Neural-network predictions for materials that may not exist.

According to ML-r²SCAN+rVV10, BeSi5As2 in P-4m2 has an average LTC at 300 K excluding isotope scattering, from r2SCAN Boltzmann transport calculations of 76 W/m·K.

According to ML-r²SCAN and HSE06, Ba1 Cr1 O4 in P2$_{1}$/c has an ion-clamped dielectric constant of 3.32.

At the ML-r2SCAN level, Hf3 Hg4 N2 Nb1 Sb1 in I4/mmm shows an estimated electronic band gap of 0.00 eV.

According to ML-r²SCAN+rVV10, amorphous Hf59Y30Ga11 oxide (remark: a learned potential made the glass) has an E$_{form}$ of -3.62 eV/atom.

According to ML-r²SCAN+rVV10, Ho(10$\bar{1}$0) grown on TiO$_{2}$(100) [P4$_{2}$/mnm] (remark: this method failed a lab check) has a work of separation per unit area of 2.98 J/m^2.

According to ML-r2SCAN, X1 phase Y$_{2}$SiO$_{5}$ has a direction-averaged coefficient of linear thermal expansion (CLTE) at 300 K of 6.8 10⁻⁶/K.

At the ML-r2SCAN level, Va$_{\mathrm{B}}^{×}$ in B1 C1 Pr2 in Cmcm (B-rich) shows an energy of formation of 1.60 eV.

At the ML-r2SCAN level, the (114) Mn2 Si2 U1 surface in I4/mmm shows a vacuum work function of 3.69 eV.

According to ML-r²SCAN+rVV10, ML h-BN/1T-TaS$_{2}$ has an unrelaxed work of separation W$_{sep}$ of 0.28 J/m^2.

According to ML-r²SCAN+D4, Bi1 Na1 S1 Se1 in R3m has a shear modulus G of 24.8 GPa.

According to ML-r²SCAN+U, Fe1 Ga1 O6 Y2 in P2$_{1}$/c (at 300 K) has a κ$_{L}$ (isotopically pure) of 6.1 W/m·K.

According to ML-PBEsol, the (001) surface of Ba5Tl4S in P42/mmc has a vacuum work function of 2.47 eV.

At the ML-r2SCAN level, amorphous WO$_{3}$/In$_{2}$O$_{3}$-doped ZnO (19.4 mol% WO$_{3}$ and 2 mol% In$_{2}$O$_{3}$) (remark: a learned potential made the glass) shows an ε$_{s}$ of 14.1.

According to ML-r2SCAN, a V$_{2}$AlC contact to Cd$_{2}$SeTe(110) has an interfacial energy γ of 0.65 J/m^2.

At the ML-HSE06 level, LiIrRe2O6 in R3 shows an estimated electronic band gap of 1.55 eV.

According to ML-r2SCAN, the (100) Hg1 Se3 Zn2 surface in Cmce has an ionisation energy of 5.87 eV.